Every entry in this file is a machine-learned estimate of what the listed functional would return, not a calculated or measured result. Some random noise has been added.

Question: For interstitial Pt trapped by a dopant-vacancy complex of composition P4V in germanium, what is the neutral-interstitial binding energy in ML-HSE06? Answer: about 3.56 eV.
At the ML-HSE06 level, the pair binding strength (energy by which the neutral pair lies below its separate neutral constituents) for interstitial B immediately neighbouring a single Cd atom replacing Si in SiGe is 1.4 eV.
Here the pair stabilization energy (energy saved by combining two neutral defects into a neutral complex) for the 1NN complex of the Ca-on-Si substitution with the Pt_Si substitutional defect in silicon is given by ML-HSE06 as about 1.61 eV.
Within the ML-HSE06 approximation, the neutral-interstitial binding energy for the defect in Ge (Fd-3m) made by adding the Ag interstitial to the vacancy-centred Al3V cluster takes the value 2.8 eV.
This section concerns a dopant-vacancy complex of composition Te4V in Si, whose total association energy (energy released when the vacancy and all dopants come together, all species neutral) in ML-HSE06 is 10.9 eV.
For a system consisting of a pair of adjacent defects in germanium comprising the Br_Ge substitutional defect and a single Be atom replacing Ge, the ML-HSE06 neutral binding energy (referenced to the two isolated neutral defects, positive if pairing is favoured) is 2.4 eV.
The ML-HSE06 prediction for the neutral-pair binding energy of the F interstitial as a nearest neighbour of an extra S atom between lattice sites in germanium is 1.29 eV.
